So the ML-estimated highest zone-centre phonon frequency of SrGe3Ni is 265 cm⁻¹.

So the ML-estimated band gap of Na₂In₂SnSe₆ is 2.23 eV.

So the ML-estimated band gap of Mn₅W₄Br₂O₁₂ (space group #14) is 1.94 eV.

So the ML-estimated highest zone-centre phonon frequency of Cu₂MnPS₄ is 519 cm⁻¹.

So the ML-estimated enthalpy of formation from the elements of Ba₄TiN₄ (#2) is -1.15 eV/atom.

So the ML-estimated Knoop hardness of Mg₁.₉₃Li₀.₀₇Si₀.₉Sn₀.₁ is 3.81 GPa.

So the ML-estimated unit-cell parameter c of PbCdTeO₆ (#149) is 4.672 Å.

So the ML-estimated band gap of Sr2Cu2O5 is 1.53 eV.

So the ML-estimated atomic volume of Na₃NbFe₂O₆ is 11.27 Å³/atom.

So the ML-estimated melting point of TmNi3Ag4P3O14 is 1295 kelvins.

So the ML-estimated band gap of NaMn0.58Fe0.42As is 0.42 eV.

So the ML-estimated static dielectric constant of Sr₂LaSbO₆ is 17.4.